Rough figures, taken from calculations and perturbed at random.

The charge-state transition level (+/0) under the CBM obtained with approximate HSE for Ge on Si's site next to Zn on Si's site in diamond cubic Si (Fd-3m) is about 0.9 eV.
The approximate HSE functional places the charge-state transition level (-/3-) under the CBM for a substitutional lanthanum impurity at the hafnium site adjacent to a substitutional magnesium impurity at the hafnium site in ferroelectric orthorhombic HfO₂ at about 4.11 eV.
The charge-state transition level (0/-) under the CBM for antisite oxygen on the nitrogen sublattice adjacent to a silicon vacancy in sinoite (Si₂N₂O) (remark: O_N–v_Si can rearrange into a lower defect), according to approximate HSE, is about 5.1 eV.
The value we adopt for the approximate HSE charge-state transition level (+/0) under the CBM of a substitutional platinum atom adjacent to a substitutional sulfur atom in diamond cubic Si (#227) is 0.9 eV.
